# Approximate values from a learned model for known or invented materials

| Crystal | Space group | Functional | Remark | Result |
|---|---|---|---|---|
| intermetallic Mg2AgSn(103) surface | P4/mmm | an ML model of the study of adsorption in HSE06 (starting from r2SCAN's structures) | - | adsorption energy E_ads of COOH calculated with the HSE06 hybrid functional -1.12 eV |
| nickel containing dissolved manganese at 800 kelvin | - | ML-DFT (r2SCAN) | - | intergranular segregation free energy -0.21 eV |
| Sr0.5Pb0.5Zr0.75Hf0.25O3–AgTaO3 heterointerface grown on LaGaO3(001) | - | an ML model of a dielectric-dependent hybrid + spin-orbit coupling | this method failed a lab check | valence band offset of Sr0.5Pb0.5Zr0.75Hf0.25O3 with respect to AgTaO3 0.43 eV |
| GaSb3As4P8(11-20) surface | R3m | ML-r2SCAN+rVV10 | - | γ_surf 0.64 J m-2 |
| Ni (111)/HfGeO4 (112) (scheelite structure) interface | - | ML-r2SCAN+rVV10 | this method failed a lab check | separation work 1.90 J m-2 |
| intermetallic Ca3RuCu2 | Pnma | ML-DFT (r2SCAN) | - | bulk elastic modulus 42.5 GPa |
| Al0.125Ga0.875As0.25P0.75–AlAs1−xSbx (x = 0.125) heterointerface grown on Ge(110) | - | ML-HSE06 + spin-orbit coupling | this method failed a lab check | conduction band offset of AlAs0.875Sb0.125 with respect to Al0.125Ga0.875As0.25P0.75 -0.18 eV |
| Zr10ZnNi3Sn7Pd7 | P4/mmm | ML-DFT (PBEsol) | - | G-modulus 56 GPa |